Values estimated by a neural network for possibly hypothetical materials.

With ML-DFT-r2SCAN, we obtain for Hf8Co3Pd in C222 a shear modulus of elasticity of 27 GPa.
With ML-DFT-r2SCAN, we obtain for amorphous Si33Ge23Te44 (remark: a learned potential made the glass) a dielectric constant κ (static) of 17.
Calculations on Ca4NpN4 in C2/m with ML-r2SCAN, quasi-harmonic to first order yield a direction-averaged linear expansion coefficient αL(300 K) computed with the r2SCAN functional of 10 ppm/K.
Calculations on the TiN (110)/1L PtSe2 contact with ML-r2SCAN+rVV10 with HSE06 band edges (remark: this method failed a lab check) yield a ΦBn of 0.8 eV.
Calculations on a tin interstitial defect (Sn_i) in monoclinic Be2Al6ZnSe6S3 in #9 (Δμ at the growth limit of lowest defect ΔHf) with ML-r2SCAN+rVV10 with HSE06 band edges (remark: further charges may be stable) yield a formation energy with the Fermi level at midgap of 2.6 eV.
Calculations on a cubic LiZn (100) contact on cubic FeSi (100) with ML-r2SCAN+rVV10 with HSE06 band edges (remark: this method failed a lab check) yield a ΦBn of 0.9 eV.
Calculations on tetragonal Ti20Sb3AsS37 in #123 with ML-DFT-r2SCAN yield a bulk modulus K of 54 GPa.
Calculations on a niobium dopant on an oxygen site (Nb_O) in rhombohedral ordered Ga1.5Al0.5O3 in #148 (Δμ at the growth limit of lowest defect ΔHf) with ML-r2SCAN with HSE06 band edges (remark: further charges may be stable) yield a formation energy with the Fermi level at midgap of 4.2 eV.
Calculations on the Pb0.5Ca0.5GeO3/Na0.5K0.5NbO3 heterojunction, pseudomorphic on NdGaO3(001) with an ML model of a dielectric-dependent hybrid + spin-orbit coupling (remark: this method failed a lab check) yield a VBO (Ca0.5Pb0.5GeO3 relative to K0.5Na0.5NbO3) of 1.1 eV.
Calculations on Bi on amorphous SiO2 with ML-DFT-r2SCAN (remark: a learned potential made the glass; this method failed a lab check) yield an effective work function of 4.0 eV.
With ML-DFT-r2SCAN, we obtain for orthorhombic ruthenium iridium silicide RuIr3Si2 in #26 a plasma energy of 2.8 eV.
With ML-r2SCAN+rVV10, we obtain for orthorhombic Cu3BiIrRh3Se13 in #35 a formation enthalpy of -0.3 eV per atom.
Calculations on Pnma YScO3(100) on Amm2 BaTiO3(100) with ML-r2SCAN+rVV10 (remark: this method failed a lab check) yield a work of separation of 2.1 J/m2.
Calculations on Mo on V's site in Sr2VN3 in C2/c (in the growth that favours it most) with ML-r2SCAN with HSE06 band edges (remark: further charges may be stable) yield a formation energy with the Fermi level at midgap of -0.8 eV.
Calculations on rhombohedral intermetallic In3Fe4CoAg3(11-20) surface in #160 with ML-DFT-r2SCAN yield a WF of 4.4 eV.
With ML-r2SCAN+rVV10, we obtain for orthorhombic yttrium rhodium oxide YRhO3(121) surface in #62 an ionization potential (IP) of 5.2 eV.